ML-r²SCAN, against HSE06's band edges gives substitutional Si on the P site (SiP) in monoclinic Be2Sn2AsP3 (C2) a defect's deepest level, from the nearer band edge of 0.316 eV.